These calculated values have been blurred a little, so none is exact

Compound, Case, Method, E_bind (positive = bound) for N_O^{+2} + N_O^{+2} -> (N_O-N_O)^{+4} [eV]
baddeleyite-type HfO2, nitrogen at the oxygen position neighboring nitrogen at the oxygen position, approximate HSE06, 3.75